Machine-learning estimates, not calculations

ML-predicted HSE06 predicts that the +3 state of mobile interstitial W in ZrO2 (P21/c) (monoclinic) has a migration barrier of 2.66 eV.